Surrogate-model predictions

Within estimated r2SCAN+rVV10, the NdCd(110) [Pm-3m]/Hf(0001) [P63/mmc] interface is found to have a work of interfacial separation of 2.62 J m⁻².
Within estimated r2SCAN+rVV10, Fm-3m Ca(100) on Fm-3m HfO2(110) (remark: this method failed a lab check: work of separation) is found to have a work of interfacial separation of 1.69 J m⁻².
the Ni5Ge3(100) [C2]/ErAuSn(110) [F-43m] interface was studied in estimated r2SCAN+rVV10 (remark: this method failed a lab check: work of separation), where its work of interfacial separation equals 2.82 J m⁻².
Within estimated r2SCAN+rVV10, Fm-3m PbSe(100) on I-42m Cu2CdSnTe4(001) is found to have a work of interfacial separation of 0.48 J m⁻².